Estimated by a model fitted to DFT

film of tetragonal CoGa3 (100) on hexagonal Zr (10-10) / surrogate r2SCAN+rVV10 / work of separation 3.48 J/m2
film of orthorhombic CrB (021) on tetragonal TaO2 (100) / surrogate r2SCAN+rVV10 / work of separation 3.02 J/m2